ML estimates for materials that may not exist

When Pt3Co on amorphous ZrO2 with 7 O/nm² between them is calculated with ML-r2SCAN (remark: a learned potential made the glass), the unrelaxed work of separation is 2.2 J/m². We ran ML-r2SCAN+U and HSE06 on K2Ga4Mo3F27 (space group Cmm2, orthorhombic) and found that its electronic permittivity is 2.3.